Estimates, from a fitted model

Table. ML-estimated Young modulus [GPa].
NbSe1.9S0.1: 68
Y8Co5C12: 190
Co2CPd: 180
CuGa2Y: 140
Zr0.83V0.17C: 410
Gd3TaO7: 190
TiN0.735Li0.245: 290
Al0.8Co2.528Ir3.792W0.88: 410
La2InGe2: 80
Pt5.52Rh0.48: 180
triclinic K2RbH10IO10 (P-1): 29
Ba2YPb3O7: 79
AlLa2Co2: 64
Ge3B4O12: 100
Ge0.85Sn0.15: 100
Sr(HO)2: 48
TePIr: 270
Zr3B2: 220
Ni3AlN2: 200
orthorhombic Li2Si2S5 (Ccc2): 44
Ba0.92Cu4Bi8.42Sn3.58: 53
HfPtWC3: 310
neodymium pyrogermanate: 150
Fe1.92Mn0.08MoB4: 400
Zr6SmBi2: 110
Ca2Yb2O5: 170
Hf0.8Zr0.2C0.967: 430
ZrVCN: 400
Ti3Si0.8Ge0.2C2: 330
Pt0.8Rh0.2: 200
hexagonal EuCdSi (P63/mmc): 79
FeAl12: 140